Rough figures, taken from calculations and perturbed at random

{"compound": "wurtzite AlN", "system": "nearest-neighbor pair of the nitrogen vacancy and a Ge_Al substitution", "method": "approximate HSE06", "binding energy (positive if they attract) (Ge_Al(+1) + v_N(+2) → Ge_Al–v_N(+3)) [eV]": -0.54}
{"compound": "wurtzite GaN", "space_group": "P63mc", "system": "complex of beryllium substituting for gallium and a Fe_Ga substitution", "method": "approximate HSE06", "energy lowering upon pairing, Be_Ga(0) + Fe_Ga(0) + h⁺ → Be_Ga–Fe_Ga(+1) [eV]": -0.06}
{"compound": "HfO2", "space_group": "Pca21", "system": "H_i defect next to Sc occupying one Hf site", "method": "approximate HSE06", "remark": "the host may rearrange around Sc_Hf(+1)", "pair binding energy for a Fermi level at the host's own trapped hole's level [eV]": -0.05}
{"compound": "SiGe, ordered as zinc blende (the real alloy is random)", "system": "interstitial H atom adjacent to O at an interstitial site", "method": "approximate HSE06", "stabilization energy of the pair in H_i(-1) + O_i(0) → H_i–O_i(-1) [eV]": 0.54}